Surrogate-model predictions

hexagonal YGa₂(101̄1) on top of rhombohedral KErTe₂(0001); ML-predicted r2SCAN+rVV10 (remark: this method failed a lab check: work of separation); work of separation 0.33 J/m2
TaN(112̄0) (P6̄2m) on top of trigonal Ta₂C(011̄1); ML-predicted r2SCAN+rVV10; work of separation 3.8 J/m2